Estimated by a model fitted to DFT

ML-predicted HSE06 gives the Se-Ti pair ($\mathrm{Se_{O}}$–$\mathrm{Ti_{Zr}}$) in monoclinic ZrO$_2$ an E$_{bind}$ (Fermi level at the host's own trapped hole's level, energy cost of separating the pair) of 1.16 eV. ML-estimated HSE06 gives the Cl-Fe pair ($\mathrm{Cl_{C}}$–$\mathrm{Fe_{Si}}$) in 4H-SiC (P6$_3$mc) an E$_{bind}$ (Fermi level in the middle of the gap, energy cost of separating the pair) of 2.56 eV. ML-HSE06 predicts that the Mn-Sc pair ($\mathrm{Mn_{Si}}$–$\mathrm{Sc_{Si}}$) in hafnon (HfSiO$_4$) has an E$_{bind}$ (Fermi level at the conduction band minimum, energy cost of separating the pair) of -0.85 eV. ML-predicted HSE06 predicts that the Be-Ni pair ($\mathrm{Be_{Ga}}$–$\mathrm{Ni_{i}}$) in zinc-blende GaAs has an E$_{bind}$ ($\mathrm{Be_{Ga}}$′ + $\mathrm{Ni_{i}}^{•}$ -> ($\mathrm{Be_{Ga}}$–$\mathrm{Ni_{i}}$)$^{×}$, energy cost of separating the pair) of 0.51 eV. ML-predicted HSE06 gives the Zr-H pair ($\mathrm{Zr_{O}}$–$\mathrm{H_{i}}$) in hafnium zirconium oxide HfZrO$_4$ (Pc) (atomically ordered alloy) an E$_{bind}$ (Fermi level at the host's own trapped hole's level, energy cost of separating the pair) of -0.49 eV. surrogate HSE06 gives the Te-C pair ($\mathrm{Te_{O}}$–$\mathrm{C_{i}}$) in α-quartz SiO$_2$ (P3$_2$21) an E$_{bind}$ ($\mathrm{Te_{O}}^{×}$ + $\mathrm{C_{i}}^{••}$ -> ($\mathrm{Te_{O}}$–$\mathrm{C_{i}}$)$^{••}$, energy cost of separating the pair) of 1.74 eV. estimated HSE06 predicts that the Mo-Zr pair ($\mathrm{Mo_{Y}}$–$\mathrm{Zr_{Y}}$) in cubic Y$_2$O$_3$ has an E$_{bind}$ ($\mathrm{Mo_{Y}}^{••}$ + $\mathrm{Zr_{Y}}^{•}$ -> ($\mathrm{Mo_{Y}}$–$\mathrm{Zr_{Y}}$)$^{•••}$, energy cost of separating the pair) of -0.27 eV. ML-estimated HSE06 predicts that the Sc-Sn pair ($\mathrm{Sc_{Zn}}$–$\mathrm{Sn_{Zn}}$) in indium gallium zinc oxide InGaZnO$_4$ (P2/m) (atomically ordered alloy) has an E$_{bind}$ ($\mathrm{Sc_{Zn}}^{•}$ + $\mathrm{Sn_{Zn}}^{•}$ + e⁻ -> ($\mathrm{Sc_{Zn}}$–$\mathrm{Sn_{Zn}}$)$^{•}$, energy cost of separating the pair) of -0.12 eV. ML-HSE06 gives the Cu-Sc pair ($\mathrm{Cu_{Hf}}$–$\mathrm{Sc_{Hf}}$) in monoclinic HfO$_2$ an E$_{bind}$ ($\mathrm{Cu_{Hf}}^{•}$ + $\mathrm{Sc_{Hf}}^{×}$ -> ($\mathrm{Cu_{Hf}}$–$\mathrm{Sc_{Hf}}$)$^{•}$, energy cost of separating the pair) of 0.76 eV. ML-estimated HSE06 gives the Ca-Hf pair ($\mathrm{Ca_{La}}$–$\mathrm{Hf_{La}}$) in hexagonal La$_2$O$_3$ an E$_{bind}$ ($\mathrm{Ca_{La}}$′ + $\mathrm{Hf_{La}}^{•}$ -> ($\mathrm{Ca_{La}}$–$\mathrm{Hf_{La}}$)$^{×}$, energy cost of separating the pair) of 0.31 eV. surrogate HSE06 predicts that the Ca-Zn pair ($\mathrm{Ca_{Al}}$–$\mathrm{Zn_{Al}}$) in sapphire (Al$_2$O$_3$) has an E$_{bind}$ ($\mathrm{Ca_{Al}}$′ + $\mathrm{Zn_{Al}}$′ -> ($\mathrm{Ca_{Al}}$–$\mathrm{Zn_{Al}}$)′′, energy cost of separating the pair) of -0.44 eV. ML-predicted HSE06 gives the Nb-Sb pair ($\mathrm{Nb_{Mo}}$–$\mathrm{Sb_{Mo}}$) in molybdenite (MoS$_2$) (P6$_3$/mmc) an E$_{bind}$ (Fermi level in the middle of the gap, energy cost of separating the pair) of -0.47 eV.